Machine-learning estimates for possibly hypothetical materials (not simulated directly):

tetragonal vanadium gallium nickel carbide V₁₇Ga₃Ni₆C₃ in P4/m by ML-r²SCAN => orientation-averaged linear expansion coefficient α(300 K) 8 ppm/°C
amorphous Si66La25Zr9 oxide by ML-r²SCAN (remark: a learned potential made the glass) => static dielectric constant 10
amorphous silicon lanthanum magnesium potassium oxide (Si₀.₇₁La₀.₁₇Mg₀.₀₇K₀.₀₅O₁.₇₇) by ML-r²SCAN+rVV10 (remark: a learned potential made the glass) => mass density 3.2 g/cm^3
monoclinic tin titanium oxide SnTi₂O₆ in C2/m by ML-r²SCAN => ion-clamped dielectric constant (r²SCAN) 5.3
orthorhombic BaTeO₃F₂ in Pmn2₁ by ML-HSE => clamped-ion dielectric permittivity ε(∞) 2.8
rhombohedral iron iridium phosphide Fe₂Ir₃P in R3̄c, neutral Ir-site vacancy, Ir-rich by ML-r²SCAN => formation energy E_f 1.0 eV
La3SmTl8I4O16 in P4/mmm by ML-r²SCAN => me* 0.3 m₀
rhombohedral magnesium calcium iridium oxide MgCa₂IrO₆ in R3 by ML-r²SCAN+U => mh 4 m₀
LaAlₓY₁₋ₓO₃ (x = 0.5)/NaTaO₃ on a (001) BaZrO₃ substrate by an ML model of a dielectric-dependent hybrid + SOC (remark: this method failed a lab check) => valence-band edge of LaAl₀.₅Y₀.₅O₃ above that of NaTaO₃ -0.2 eV
tetragonal CH₅B₉Br₅Cs(101) surface in P4/nmm, from the bulk band edges by ML-HSE => ionisation energy 7.0 eV
orthorhombic Rb₂Ca₃Y₃SbPt₅ in Pnnm by ML-r²SCAN+rVV10, quasi-harmonic to first order => direction-averaged linear expansion coefficient αL(300 K) computed with the r2SCAN functional 15 ppm/°C
rhombohedral NaSbS₂ in R3 by ML-r²SCAN+rVV10 => formation enthalpy -0.8 eV per atom
rhombohedral BaAl₄Ga₃AgAu₄ in R3̄m by ML-r²SCAN => estimated bandgap energy 0.0 eV
tetragonal Mg-Au-Pd-Zn compound MgAuPd₄Zn₂ in P4/mmm by ML-r²SCAN => formation enthalpy -0.5 eV per atom
rhombohedral ZrNH in R3̄m, vanadium-on-Zr substitution by ML-HSE (remark: further charges may be stable) => transition level ε(0/1-) measured from the VBM 1.1 eV
amorphous germanium silicon aluminum oxide (Ge₀.₇₃Si₀.₁₅Al₀.₁₂O₁.₉₄) by ML-r²SCAN+rVV10 (remark: a learned potential made the glass) => Young's modulus E 50 GPa